| Formula | Method | Remark | Result |
|---|---|---|---|
| GaN–GaN heterointerface, (0001) orientation, at the in-plane lattice constant of GaN | ML-HSE06+SOC | this method failed a lab check | hole barrier from the first layer into the second layer 0.0 eV |
| GaN/In0.125Al0.5625Ga0.3125N on GaN(0001) | ML-HSE06+SOC | this method failed a lab check | hole barrier from GaN into In0.125Al0.5625Ga0.3125N 0.2 eV |